# Values estimated by a neural network for possibly hypothetical materials (not simulated directly)

[ML-r²SCAN+rVV10] CdZn3O4 [No. 215], (110) slab, from the bulk band edges: VBM depth below vacuum = 6.02 eV
[ML-r2SCAN] Ca2Mg3Te2S3 [No. 148], (01-12) slab, from the bulk band edges: VBM depth below vacuum = 4.86 eV
[ML-r2SCAN] Ba3Zr2O7 [I4/mmm], (100) surface, from the bulk band edges: VBM depth below vacuum = 4.52 eV
[ML-r2SCAN] Zr2N2Se [No. 164], (10-10) slab, from the bulk band edges: VBM depth below vacuum = 5.61 eV